A fitted model's guesses for possibly hypothetical materials (not calculations).

With ML-r2SCAN+rVV10, we obtain for P6/mmm ThNi2(10-10) on Fm-3m PbF2(111) (remark: this method failed a lab check) an interfacial work of separation of 1.64 J/m^2.
Calculations on the (Ca_In + In_Ca) defect complex in LaCaIn [P-62m, hexagonal] (charge: 0) with ML-r2SCAN yield a site-exchange energy for two neighboring atoms of 1.73 eV.
With ML-RPBE, we obtain for the (312) surface of Pd4Zn3Si [P4/mmm] a ΔE_H (RPBE) of -0.09 eV.
With ML-r2SCAN with HSE06 band edges, we obtain for Sn on P's site in Cs3Na2SnP3 [Cmce] (in the growth that favours it most) (remark: further charges may be stable) a formation energy with the Fermi level at midgap of 0.80 eV.
With ML-HSE06+SOC, we obtain for the Si–Si1−xGex (x = 0.90625) heterointerface, coherently strained to (001)-oriented Si0.75Ge0.25 (remark: this method failed a lab check) a conduction band offset of Si0.09375Ge0.90625 with respect to Si of 0.50 eV.
Calculations on Sr4PdSe3 [R-3m] with ML-r2SCAN (remark: without LO-TO splitting) yield a highest Γ-point phonon frequency of 171 cm^-1.
With ML-r2SCAN+rVV10, we obtain for the Ir(001)/ilmenite-structured MgTiO3(0001) interface (remark: this method failed a lab check) an interfacial work of separation of 0.97 J/m^2.
Calculations on BaGdMnO4 [I4mm, tetragonal] with ML-r2SCAN+U yield a formation energy from the elements of -2.97 eV atom⁻¹.